{"compound": "RuTiSrO6", "space_group": "P2", "method": "ML-r2SCAN", "ħω_p [eV]": 0.51}
{"compound": "La9Al3AgSn2Ge2", "space_group": "P4/mmm", "method": "ML-r2SCAN", "ħω_p [eV]": 2.05}